# Estimates from a network trained on simulations for possibly hypothetical materials (not calculations)

When monoclinic Sr3TiTa2O9 in C2/m is calculated with ML-r²SCAN+U, the interband ε2 (0.75 eV) is 1.25.